Neural-network predictions (not calculations).

Within ML-r2SCAN+rVV10, an As₆Eu₅Sn₂(110) slab (#55) is found to have a surface formation energy of 0.86 J/m2.

Within ML-r²SCAN, CdCr₂S₄ (#45) (at 300 K) is found to have a lattice contribution to thermal conductivity in the isotopically pure limit of 9.6 W/m·K.